Approximate values: calculated results with some random noise added.

Result for tantalum-vacancy-assisted migration of tantalum-site tin in WC-type tantalum nitride (P-6m2, no. 187), approximate DFT-r2SCAN level, upper bound on the migration barrier (in all three dimensions): about 4.03 eV.
As for P in place of N at the interface of AlN on GaN(0001) (0.71×10¹⁴ per cm²), the segregation energy (from the interior of GaN) with approximate DFT-r2SCAN comes out at about 0.01 eV.
The approximate HSE06+SOC number for the hole barrier from the first layer into the second of the InSb/InP₀.₂₅Sb₀.₇₅ interface, coherently strained to (001)-oriented InSb (remark: a layer has next to no gap) is 0.0 eV.
The approximate DFT-r2SCAN number for the shift of the band offsets (GaAs less Ge) of substitutional Si on the Ge site at the GaAs/Ge(110) interface (1.46 × 10¹⁴ atoms per square centimeter) is 0.0 eV.
We consider La on Al's site next to Si on Al's site in alpha-Al2O3 (R-3c), for which the approximate DFT-HSE06 metastable transition level above valence band (+1/0) is about 7.46 eV.
Estimated binding energy (positive if they attract) (between neutral defects) for a substitutional arsenic impurity adjacent to a substitutional sulfur impurity (As_C–S_C) in diamond (carbon) (remark: As_C–S_C(0) has rearranged away from the named sites; the host may rearrange around As_C–S_C(0)) (approximate DFT-HSE06): about 2.6 eV.
Entry for oxygen-vacancy-assisted migration of oxygen-site sulfur in tetragonal strontium titanate (I4/mcm, no. 140, doubly positive): approximate DFT-HSE06 migration barrier (in all three dimensions) = about 0.58 eV.
In the case of cobalt-vacancy-assisted migration of cobalt-site silver in hcp cobalt (P6₃/mmc, no. 194), the activation energy of diffusion from approximate DFT-r2SCAN is 2.41 eV.
For a system consisting of magnesium at the aluminum position adjacent to nitrogen at the oxygen position (Mg_Al–N_O) in rhombohedral lanthanum aluminate (R-3c, no. 167) (remark: Mg_Al–N_O(0) is lower with its parts further apart), the approximate DFT-r2SCAN metastable transition level above valence band (0/-1) is 0.31 eV.
